Output of a DFT surrogate for real and hypothetical materials.

We ran ML-HSE06+SOC on the In0.6875Al0.25Ga0.0625As/InP interface on a (110) InP substrate (remark: this method failed a lab check) and found that its electron barrier from the first layer into the second is 0.07 eV.
We ran ML-HSE06+SOC on GaAs0.6875P0.3125/Si0.90625Sn0.09375 on Ge(110) (remark: this method failed a lab check) and found that its electron barrier from the first layer into the second is -0.42 eV.
When the Al0.25In0.75Sb/AlSb0.5625As0.4375 interface on a (001) InP substrate is calculated with ML-HSE06+SOC (remark: this method failed a lab check), the electron barrier from the first layer into the second is 0.24 eV.
We ran ML-HSE06+SOC on the In0.125Ga0.875As0.125Sb0.875/AlP interface on a (001) AlAs substrate (remark: this method failed a lab check) and found that its electron barrier from the first layer into the second is -0.36 eV.
When the In0.3125Ga0.6875As0.75P0.25/GaSb interface on a (001) InP substrate is calculated with ML-HSE06+SOC (remark: this method failed a lab check), the electron barrier from the first layer into the second is 0.69 eV.
We ran ML-HSE06+SOC on the GaN/Zn0.75Mg0.25O interface on a (10−10) ZnO substrate (remark: this method failed a lab check) and found that its electron barrier from the first layer into the second is 0.01 eV.
When the Al0.4375Ga0.5625P0.6875Sb0.3125/AlSb0.375As0.625 interface on a (001) GaAs substrate is calculated with ML-HSE06+SOC (remark: this method failed a lab check), the electron barrier from the first layer into the second is -0.15 eV.
We ran ML-HSE06+SOC on the GaSb0.875As0.125/InAs interface on a (110) GaSb substrate (remark: this method failed a lab check) and found that its electron barrier from the first layer into the second is -0.72 eV.
When the In0.3125Al0.6875As0.5625P0.4375/GaP0.1875As0.8125 interface on a (001) GaAs substrate is calculated with ML-HSE06+SOC (remark: this method failed a lab check), the electron barrier from the first layer into the second is -0.05 eV.
When the CdTe0.8125Se0.1875/Zn0.125Mg0.875S0.0625Te0.9375 interface on a (001) CdTe substrate is calculated with ML-HSE06+SOC (remark: this method failed a lab check), the electron barrier from the first layer into the second is 1.02 eV.
We ran ML-HSE06+SOC on the Hg0.5625Zn0.4375S0.9375Se0.0625/ZnSe interface on a (001) GaAs substrate (remark: this method failed a lab check) and found that its electron barrier from the first layer into the second is 1.17 eV.
We ran ML-HSE06+SOC on Si0.375Ge0.625/Si0.75Ge0.25 on Al0.1875Ga0.8125As(001) (remark: this method failed a lab check) and found that its electron barrier from the first layer into the second is -0.35 eV.
When the GaSb0.5As0.5/In0.25Al0.75As0.1875Sb0.8125 interface on a (001) InP0.4375Sb0.5625 substrate is calculated with ML-HSE06+SOC (remark: this method failed a lab check), the electron barrier from the first layer into the second is 1.00 eV.
We ran ML-HSE06+SOC on the InAs/CdSe interface on a (110) InP substrate (remark: this method failed a lab check) and found that its electron barrier from the first layer into the second is 0.12 eV.
We ran ML-HSE06+SOC on the Ga0.5In0.5As/Al0.75In0.25As interface on a (110) GaAs substrate (remark: this method failed a lab check) and found that its electron barrier from the first layer into the second is 0.39 eV.
We ran ML-HSE06+SOC on the GaAs/In0.625Al0.375As0.75P0.25 interface on a (001) GaAs substrate (remark: this method failed a lab check) and found that its electron barrier from the first layer into the second is 0.04 eV.